Estimates for ideal, clean interfaces

Crystal; Theory; Remark; Ideal work of separation [J/m2]
P6/mmm YCu5(10-10) on Pbam Ru5Si3(100); ML-estimated r2SCAN+rVV10; -; 4.16
Fm-3m LaMg3(100) on Fd-3m LaRh2(110); ML-estimated r2SCAN+rVV10; -; 2.78
Cmcm NiB(110) on R-3m CuInO2(11-20); ML-estimated r2SCAN+rVV10; this method failed a lab check: work of separation; 1.83
Pt3Sn(111)–GeO2(110) (rutile type) interface; ML-estimated r2SCAN+rVV10; this method failed a lab check: a work of adhesion's change between two substrates; 0.86
P-3m1 CaI2(0001) on Fddd Sc2S3(001); ML-estimated r2SCAN+rVV10; -; 0.26
Fm-3m NaBr(100) on P21/m TiS3(001); ML-estimated r2SCAN+rVV10; -; 0.22
I4/mmm WSi2(001) on F-43m BP(110); ML-estimated r2SCAN+rVV10; this method failed a lab check: work of separation; 2.4
Fm-3m LaMg3(100) on F-43m GaN(110); ML-estimated r2SCAN+rVV10; this method failed a lab check: work of separation; 2.15
Cmc21 BaZnF4(110) on P31c Si3N4(10-10); ML-estimated r2SCAN+rVV10; -; 1.94
P4/mmm MnGa(001) on Cmcm ZrSi2(010); ML-estimated r2SCAN+rVV10; -; 3.69
Fm-3m Ag(111) on Fm-3m K2SnCl6(110); ML-estimated r2SCAN+rVV10; this method failed a lab check: work of separation; 0.3
Fm-3m Ni(110) on P4/nmm BiOCl(001); ML-estimated r2SCAN+rVV10; this method failed a lab check: work of separation; 0.88
Fd-3m C(110) on C2/m SrBi2O4(100); ML-estimated r2SCAN+rVV10; -; 0.75
Fm-3m LuN(100) on Fm-3m SrO(100); ML-estimated r2SCAN+rVV10; -; 0.55
R-3m PtTe(0001) on Im-3m V(100); ML-estimated r2SCAN+rVV10; -; 2.2
I4/m Zr5Te4(100) on Im-3m W(110); ML-estimated r2SCAN+rVV10; -; 1.99
P63/mmc MnSb(10-10) on Pm-3m PbTiO3(110); ML-estimated r2SCAN+rVV10; this method failed a lab check: work of separation; 1.37
P-3m1 Sm2O2S(0001) on P6322 BaAl2O4(0001); ML-estimated r2SCAN+rVV10; -; 1.58
Pm-3m HfRu(110) on I41/amd WB(112); ML-estimated r2SCAN+rVV10; -; 4.53
I-43d Y2C3(100) on Pm-3m SrZrO3(100); ML-estimated r2SCAN+rVV10; this method failed a lab check: work of separation; 1.8
P-3m1 MgBr2(0001) on F-43m BAs(111)A; ML-estimated r2SCAN+rVV10; -; 0.22
Pm-3m SrHg(110) on P63/mmc LiO(11-20); ML-estimated r2SCAN+rVV10; this method failed a lab check: work of separation; 1.71
Fd-3m Co3O4(100) on F-43m VFeSb(100); ML-estimated r2SCAN+rVV10; -; 3.87
I4mm BaSrTi2O6(100) [perovskite (110)] on Cmc21 Bi2SiO5(100); ML-estimated r2SCAN+rVV10; -; 1.34
I4/mmm MoSi2(001) on Fm-3m TbN(100); ML-estimated r2SCAN+rVV10; this method failed a lab check: work of separation; 1.86
P4/nmm ZrSiS(001) on Fm-3m RbCl(110); ML-estimated r2SCAN+rVV10; this method failed a lab check: work of separation; 0.24
Cmcm YSi(111) on P21/m MoTe2(001); ML-estimated r2SCAN+rVV10; -; 0.88
I4/m Ta4N5(001) on Pm-3m YPd3(111); ML-estimated r2SCAN+rVV10; -; 2.49
Im-3m V(110) on P63mc GaN(10-10); ML-estimated r2SCAN+rVV10; this method failed a lab check: work of separation; 3.41
Hf(0001)–rock salt-structured KBr(110) interface; ML-estimated r2SCAN+rVV10; this method failed a lab check: a work of adhesion's change between two substrates; 0.73
Fm-3m Co2FeGa(100) on F-43m CdTe(100); ML-estimated r2SCAN+rVV10; this method failed a lab check: work of separation; 1.71
Tl(0001)–Mg-terminated aluminium diboride-structured MgB2(0001) interface; ML-estimated r2SCAN+rVV10; this method has passed no lab check, and failed one on pairs that react; 1.3